In(101) contact to monolayer PtTe₂ by ML-r²SCAN+rVV10 with HSE06 band edges (remark: this method failed a lab check) → electron barrier height 0.60 eV
zirconium titanium nitride Zr₃TiN₄ in Pm-3m, neutral V(N) defect, in the nitrogen-rich limit by ML-r²SCAN → defect formation enthalpy ΔHf 3.25 eV
InGaMo3O12 in P-3 by ML-r²SCAN+rVV10 → shear modulus G 25.5 GPa
YIr₂(111) (Fd-3m) contact to ZnS(111)B (F-43m), fit 4 by ML-r²SCAN+rVV10 with HSE06 band edges (remark: this method failed a lab check) → electron barrier height 1.20 eV
yttrium gold sulfide YAuS₂ in P6₃/mmc, (10-11) surface by ML-r²SCAN+rVV10 → E_vac − E_VBM 5.22 eV
GaSi₂Sb in P6₃mc by ML-r²SCAN+rVV10 → me* 0.267 m_e
amorphous Ta0.7Ti0.3O2.35 on Si by ML-r²SCAN with hybrid band edges (remark: a learned potential made the glass; this method failed a lab check) → conduction-edge offset (insulator relative to the semiconductor) 0.45 eV
Cu₂Sb on an AlN(000-1) substrate by ML-r²SCAN with HSE06 band edges (remark: this method failed a lab check) → electron barrier height 3.37 eV